crystal  method  result
Ag$_3$PO$_4$ (110) (P-43n) grown on Lu$_2$O$_3$ (110) (Ia-3)  ML-r²SCAN+rVV10 with HSE06 band edges  band offset VBM(Ag$_3$PO$_4$) − VBM(Lu$_2$O$_3$) 0.47 eV
AuBr (001) (P4$_2$/ncm) grown on BaO (100) (Fm-3m)  ML-r²SCAN+rVV10 with HSE06 band edges  band offset VBM(AuBr) − VBM(BaO) -0.89 eV